Co₆Fe₂Ga₃Al₁₅ (space group Fm3̄m) was studied in ML-r²SCAN, where its cohesion energy equals 4.10 eV atom⁻¹.

Ir₄La₂As₃P (space group P4̄m2) was studied in ML-r²SCAN, where its cohesion energy equals 5.79 eV atom⁻¹.

Within ML-r2SCAN+rVV10, CrCuO₄ (space group Pnc2) is found to have a cohesion energy of 4.59 eV atom⁻¹.

Within ML-r2SCAN+rVV10, BiLa₅Sb₄ (space group Immm) is found to have a cohesion energy of 4.98 eV atom⁻¹.

Within ML-r²SCAN, Pt₃InAu₄HfCa₃ (space group P4̄3m) is found to have a cohesion energy of 4.62 eV atom⁻¹.

RhCrPtO₆ (space group P3̄1c) was studied in ML-r²SCAN, where its cohesion energy equals 4.68 eV atom⁻¹.

Within ML-r²SCAN, Rh₅BaSi₁₂ (space group C2/m) is found to have a cohesion energy of 5.23 eV atom⁻¹.

Within ML-r²SCAN, La6As3SbS2 (space group I-4) is found to have a cohesion energy of 5.39 eV atom⁻¹.

Within ML-r²SCAN, Al₆Nb₂Zr₂Mg₃O₂₁ (space group P4̄) is found to have a cohesion energy of 6.52 eV atom⁻¹.

Cu₂Mg₆Pd (space group P4/mmm) was studied in ML-r²SCAN, where its cohesion energy equals 2.61 eV atom⁻¹.

Within ML-r²SCAN, Sc2Zn4BiIr2Pt8 (space group Cccm) is found to have a cohesion energy of 5.11 eV atom⁻¹.

Sr2HfAgAs2 (space group P-6m2) was studied in ML-r²SCAN, where its cohesion energy equals 3.93 eV atom⁻¹.